Q: What does ML-HSE06 give for amorphous SiO<sub>2</sub>–Al<sub>2</sub>O<sub>3</sub>–Ta<sub>2</sub>O<sub>5</sub> (70.1 mol% SiO<sub>2</sub>, 23.4 mol% Al<sub>2</sub>O<sub>3</sub>, 6.5 mol% Ta<sub>2</sub>O<sub>5</sub>) (remark: a learned potential made the glass)?
A: The estimated electronic gap counting tail states is 5.3 eV.

Q: What does ML-r2SCAN+rVV10 with HSE06 band edges give for an orthorhombic SiSe<sub>2</sub>(100)/cubic InAs(110) junction?
A: The valence band offset of SiSe<sub>2</sub> with respect to InAs is -1.3 eV.